crystal & space group & case & method & remark & result \\
\hline
FePd$_{2}$Si$_{4}$ & No. 19 & (0 0 1) slab & ML-r²SCAN & - & surface energy γ 1.40 J m⁻² \\
BiO$_{6}$ScZn$_{2}$ & No. 146 & Bi vacancy migration, ion charge: 2, path: the easiest & ML-r²SCAN on a learned potential's paths & - & migration barrier 2.41 eV \\
Sn & No. 141 & dilute-limit Te incorporation & ML-r²SCAN & - & solution enthalpy referenced to the pure solute element -0.13 eV \\
amorphous Ta71Sb29 oxide & - & - & ML-r²SCAN with HSE06's shift & a learned potential made the glass; this method failed a lab check & estimated Tauc optical gap 4.54 eV \\
Pt$_{3}$Te$_{4}$(0001) (R$\bar{3}$m) on a TaON(100) (P2$_{1}$/c) substrate & - & - & ML-r²SCAN+rVV10 with HSE06 band edges & this method failed a lab check & Schottky barrier Φ$_{n}$ 0.44 eV \\
TiV6Mo5 & P3m1 & neutral Ti vacancy, Ti-rich & ML-r²SCAN & - & defect formation energy 3.24 eV \\
KRb2AlH6 & P4/mmm & - & ML-r²SCAN & - & formation energy per atom -0.30 eV atom⁻¹ \\
Cr$_{2}$RhTi & No. 216 & - & ML-r²SCAN & - & plasma energy ħω_p 2.39 eV \\
B$_{4}$MgZn & No. 194 & - & ML-r²SCAN+rVV10 & - & shear modulus G 101 GPa \\
La$_{2}$LiO$_{6}$V & No. 2 & (1 1 $\bar{1}$) slab, from the bulk band edges & ML-r²SCAN & - & VBM depth below vacuum 6.32 eV \\
C$_{20}$H$_{20}$F$_{6}$O$_{4}$PS$_{12}$ & No. 2 & neutral vacancy on the H sublattice, H-rich chemical potentials & ML-r²SCAN+rVV10 & - & defect formation energy 1.44 eV \\
Ge$_{7}$Mn$_{9}$Yb & No. 139 & - & ML-r²SCAN & - & formation energy per atom -0.26 eV atom⁻¹ \\
BaBr$_{3}$Tl & No. 62 & - & ML-r²SCAN+U+rVV10 and HSE06 & - & low-frequency dielectric constant 10.7 \\
Ho$_{2}$O$_{6}$PbZr & No. 5 & - & ML-r²SCAN & 4f levels left out & estimated E$_{g}$ 3.37 eV \\
zircon-type HfSiO$_{4}$(100)–Mo(110) interface & - & - & ML-r²SCAN+rVV10 with HSE06 band edges & - & Schottky barrier Φ$_{n}$ 2.50 eV \\
Bi$_{5}$FO$_{7}$ & No. 2 & (0 0 1) slab, from the bulk band edges & ML-r²SCAN & - & VBM depth below vacuum 5.58 eV \\